Approximate values from a learned model for real and hypothetical materials (not simulated directly)

Q: What does ML-r²SCAN+rVV10 give for a film of Ta$_2$N(10$\bar{1}$0) [P$\bar{3}$1m] on ZnIn$_2$Te$_4$(001) [I$\bar{4}$], lattice match 2 (remark: this method failed a lab check)?
A: The work of separation W$_{sep}$ is 2.08 J/m^2.

Q: What does ML-r²SCAN+rVV10 give for I4/m Nb5Te4(100) on I4/mcm Co2B(101) (remark: this method failed a lab check)?
A: The work of separation W$_{sep}$ is 1.54 J/m^2.

Task: estimate the ML-r²SCAN+rVV10 result for a film of YVO$_4$(100) [I4$_1$/amd] on Si$_3$N$_4$(10$\bar{1}$0) [P31c] (remark: this method failed a lab check).
Answer: work of separation W$_{sep}$ 2.08 J/m^2

Q: What does ML-r²SCAN+rVV10 give for a film of Cd$_2$GeAs$_4$(100) [Pnma] on CsPbF$_3$(100) [Pm$\bar{3}$m] (remark: this method failed a lab check)?
A: The work of separation W$_{sep}$ is 0.34 J/m^2.